Estimates from a network trained on simulations for known or invented materials (not first-principles results)

Crystal & Symmetry & Method & Remark & Result \\
\hline
Nb(110)–1L-MoSe$_{2}$ interface & - & ML-r²SCAN+rVV10 with HSE06 band edges & this method failed a lab check & Schottky barrier height for electrons 0.76 eV \\
Fe(110)–1L-SnS$_{2}$ interface & - & ML-r²SCAN+rVV10 with HSE06 band edges & this method failed a lab check & Schottky barrier height for electrons 0.78 eV \\
SbI$_{3}$ homobilayer & - & ML-r²SCAN+rVV10 & this method failed a lab check & separation work 0.192 J m⁻² \\
Mg$_{6}$BeZn$_{3}$S$_{10}$ & Pna2$_{1}$, no. 33 & ML-r²SCAN and r²SCAN+rVV10 & - & static k value 7.0 \\